Properties predicted by machine learning for possibly hypothetical materials (not calculations):

Sc2CoO7 (I213)
functional: ML-r2SCAN
site magnetic moment (max.): 1.41 μ_B

Cu₃Cr₅Mn₃Mg₂Ge₂O₂₅ (P1̄, #2)
functional: ML-r2SCAN
site magnetic moment (max.): 2.52 μ_B

ruthenium technetium sulfide (RuTcS₄) (Imma, #74)
functional: ML-r²SCAN+U
site magnetic moment (max.): 1.44 μ_B

europium tantalum oxide (Eu₃Ta₂O₇) (Pmmn, #59)
functional: ML-r2SCAN
site magnetic moment (max.): 6.7 μ_B

K2NiSnO4 (I-4)
functional: ML-r²SCAN+U
site magnetic moment (max.): 1.78 μ_B

Mn₃BeTe₁₆Rh₄ (Pmm2, #25)
functional: ML-r2SCAN
site magnetic moment (max.): 4.0 μ_B

Mg2Ti3VN6 (P2/c)
functional: ML-r2SCAN
site magnetic moment (max.): 1.47 μ_B

intermetallic Ni₃Hf (Pm3̄n, #223)
functional: ML-r2SCAN
site magnetic moment (max.): 0.140 μ_B